## Al2CdPb4SeS7 [C2/m]
ML-r²SCAN results
cohesive energy: 3.7 eV atom⁻¹

## Zr8Ge [I4/mmm]
ML-r²SCAN results
cohesive energy: 5.6 eV atom⁻¹

## Pd8Pt2Ge [C2/m]
ML-r²SCAN results
cohesive energy: 4.5 eV atom⁻¹

## Na3Ca2UTe6 [C2/m]
ML-r²SCAN+rVV10 results
cohesive energy: 3.8 eV atom⁻¹

## Ca3Sc4O8 [R-3m]
ML-r²SCAN results
cohesive energy: 6.4 eV atom⁻¹

## CeIrAl3 [I4mm]
ML-r²SCAN+rVV10 results
cohesive energy: 5.4 eV atom⁻¹

## ZnBe13S15 [Cm]
ML-r²SCAN results
cohesive energy: 4.4 eV atom⁻¹

## Sn4SeS3 [Pm]
ML-r²SCAN+rVV10 results
cohesive energy: 3.7 eV atom⁻¹

## GeZrO [C2/m]
ML-r²SCAN results
cohesive energy: 6.1 eV atom⁻¹

## Sn5PoS4 [I4mm]
ML-r²SCAN+rVV10 results
cohesive energy: 3.5 eV atom⁻¹

## Pb15WSe24 [P1]
ML-r²SCAN+rVV10 results
cohesive energy: 3.4 eV atom⁻¹

## Na3Li2AgCl6 [C2/m]
ML-r²SCAN results
cohesive energy: 3.2 eV atom⁻¹